Q: What does ML-r²SCAN+rVV10 give for bilayer YAgP2Se6 (remark: this method failed a lab check)?
A: The separation work is 0.249 J/m².

Q: What does ML-r²SCAN+rVV10 give for the Gd_Zn + Zn_Gd antisite pair in GdZn3As3 in P6_3/mmc (charge: 0)?
A: The energy cost of swapping two nearby atoms is 2.60 eV.